ML-DFT (r2SCAN) predicts that a (110)-oriented surface of Cu4IrHf [F-43m] has a work function of 4.48 eV.